Machine-learning estimates, not calculations

{"formula": "3C-SiC", "case": "C_Si-Cl_C complex", "xc": "ML-estimated HSE06", "binding energy in the neutral charge state [eV]": 2.43}
{"formula": "silicon", "case": "interstitial Li atom paired with a single Li interstitial at nearest-neighbour distance", "xc": "estimated HSE06", "binding energy of the complex formed via Li_i(+1) + Li_i(+1) + 2 e⁻ → Li_i–Li_i(0) [eV]": -0.03}